# A fitted model's guesses for possibly hypothetical materials (not simulated directly)

ML-r²SCAN+rVV10 run on GeBi2O5 (Pnma, no. 62) finished: mean atomic volume = 15 Å³ per atom
ML-r²SCAN+U run on HfMoO4 (C2/m, no. 12) finished: mean atomic volume = 12 Å³ per atom